Surrogate-model predictions

Compound  Symmetry  System  Theory  Binding energy (positive if they attract) (La_Hf(-1) + Re_Hf(+2) → La_Hf–Re_Hf(+1)) [eV]
monoclinic HfO2  P21/c  La on Hf's site next to Re on Hf's site  ML-predicted HSE06  0.67